* AlFeRb₂O₄ in P3̄m1: ML-r²SCAN+U and PBEsol+U static dielectric constant κ 12.3
* Sr contact on GaN(0001): ML-r²SCAN with HSE06 band edges (remark: this method failed a lab check) electron Schottky barrier 0.40 eV
* AlGaSb (Al content 12.5%)–In₀.₇₅Al₀.₂₅As₀.₇₅P₀.₂₅ heterointerface, pseudomorphic on InP(110): ML-HSE06 with spin–orbit coupling (remark: this method failed a lab check) ΔE_c (In₀.₇₅Al₀.₂₅As₀.₇₅P₀.₂₅ relative to Al₀.₁₂₅Ga₀.₈₇₅Sb) -0.40 eV
* MnAmS3 in Pnma, (001) surface: ML-r²SCAN surface energy per unit area 0.51 J/m^2
* Ta₂Ca₂O₇ in Cm: ML-r²SCAN predicted band gap E_g 3.60 eV
* WCu₂S₄ in I4̄2m, hydrogen interstitial (Hᵢ): ML-HSE06 (remark: further charges may be stable) (0/1+) level relative to the valence band maximum 1.24 eV
* amorphous Al71Hf17Ba12 oxynitride with 86% N: ML-r²SCAN+rVV10 (remark: a learned potential made the glass) elastic modulus (E) 158 GPa
* a-Ge₁₇As₁₈Te₃₇Se₂₈: ML-r²SCAN+rVV10 (remark: a learned potential made the glass) density 4.90 g/cc
* Ni₃Sc₇ in P6₃mc: ML-BEEF-vdW predicted band gap E_g 0.00 eV
* Hf₃CaSe₆ in C2/m, (130) face: ML-r²SCAN+rVV10 work function Φ 3.93 eV
* Ba0.5Sr0.5Sn0.25Ti0.75O3/YScO3 on SrTiO3(001): an ML model of a dielectric-dependent hybrid with spin–orbit coupling (remark: this method failed a lab check) ΔE_c (YScO₃ relative to Ba₀.₅Sr₀.₅Sn₀.₂₅Ti₀.₇₅O₃) 3.19 eV
* Co9Pt7N2 in P321, (20-21) surface: ML-r²SCAN surface energy per unit area 1.81 J/m^2
* IrTe₂/PtTe₂ monolayer junction: ML-r²SCAN+rVV10 with HSE06 band edges (remark: this method failed a lab check) electron Schottky barrier 0.74 eV
* Zn₄₇ErSi₁₆ in I4/mmm: ML-r²SCAN rigidity modulus 29.7 GPa
* γ′-Co₄N: ML-r²SCAN predicted band gap E_g 0.00 eV
* InCu₂BS₄ in I4̄, substitutional chromium impurity at the copper site (CrCu): ML-r²SCAN with HSE06 band edges (remark: further charges may be stable) (0/1+) level relative to the valence band maximum 1.05 eV
* AgKS in P4/nmm, (001) face: ML-r²SCAN E_vac − E_VBM 2.27 eV
* a-(Al₂O₃)₀.₄₀₈(HfO₂)₀.₄₅₁(ZrO₂)₀.₁₄₁: ML-r²SCAN+rVV10 (remark: a learned potential made the glass) density 5.87 g/cc
* cubic InSb(110)/cubic KZnF₃(110) stack: ML-r²SCAN+rVV10 with HSE06 band edges ΔE_v (InSb relative to KZnF₃) 4.32 eV
* Ga₆Cd₅O₁₄ in Cmc2₁: ML-r²SCAN predicted band gap E_g 1.69 eV
* a-SiO₂/(Sm,Y)O_x/a-HfO₂ (Sm:Y = 75:25 in the interlayer): ML-r²SCAN (remark: a learned potential made the glass; this method failed a lab check; the HfO2 is largely crystalline) threshold voltage shift ΔV_th -0.477 V
* bilayer of ThCoTe₂: ML-r²SCAN+rVV10 (remark: this method failed a lab check) interfacial work of separation 0.355 J/m^2
* MnRh₂Te in Fm3̄m, (211) face: ML-r²SCAN work function Φ 4.29 eV
* AuAg₁₅S₆F₁₇ in C2/c: ML-HSE06 predicted band gap E_g 0.00 eV